Approximate values from a learned model for materials that may not exist:

tetragonal GaMg2Ca (space group I4/mmm)
functional: ML-r2SCAN
plasmonic quality −ε1/ε2 at 633 nm: 0.9

BaAuOs (space group P213)
functional: ML-r2SCAN
plasmonic quality −ε1/ε2 at 633 nm: 0.0

tetragonal Pt2PdMg3 (space group P4/mmm)
functional: ML-r2SCAN
plasmonic quality −ε1/ε2 at 633 nm: 0.7

hexagonal Zn4PtRh3 (space group P6/mmm)
functional: ML-r2SCAN
plasmonic quality −ε1/ε2 at 633 nm: 0.2

triclinic ZnAgCoMoVSi (space group P-1)
functional: ML-r2SCAN
plasmonic quality −ε1/ε2 at 633 nm: 0.0

orthorhombic Zn2CuCe (space group Ibam)
functional: ML-r2SCAN
plasmonic quality −ε1/ε2 at 633 nm: 0.4

tetragonal GaZnAu2Sc (space group I-4m2)
functional: ML-r2SCAN
plasmonic quality −ε1/ε2 at 633 nm: 0.3

rhombohedral La3Hf3Ni3As2P3Rh5 (space group R3m)
functional: ML-r²SCAN+rVV10
plasmonic quality −ε1/ε2 at 633 nm: 0.0